# Values estimated by a neural network for known or invented materials (not simulated directly)

Within ML-r2SCAN+rVV10 shifted to the HSE06 gap, KIrSnSe4 (Pm-3m) is found to have a threshold energy for direct absorption of 1 per micrometer of 1.86 eV.
AcBO₃ (001) (P1̄) was studied in ML-r²SCAN, where its E_SS − E_V (filled surface states) equals 0.288 eV.
Na₂FeGeO₄ (P2₁/c) was studied in ML-r2SCAN+U, where its first-order pressure coefficient of the electronic gap equals 22 meV/GPa.
Within ML-r²SCAN, Sr2Zn2In3As (Cm) is found to have a minimum Drude plasma frequency over polarization directions of 2.15 eV.